Output of a DFT surrogate for possibly hypothetical materials

Task: estimate the ML-r²SCAN+rVV10 result for a bilayer of MnF4 (remark: this method failed a lab check).
Answer: work of separation 0.275 J/m²

Task: estimate the ML-r²SCAN+rVV10 result for antiperovskite AlTb3C(110).
Answer: surface energy 1.46 J/m²

Task: estimate the ML-r2SCAN result for the (110) surface of Sc2Ge4Sb4Pt9Au3 (Imm2).
Answer: work function 4.67 eV

Q: What does ML-r²SCAN with HSE06 band edges give for Na vacancy in NaY2PS2 (P-3m1) (in the growth that favours it most) (remark: further charges may be stable)?
A: The formation energy with Fermi level in mid gap is 0.90 eV.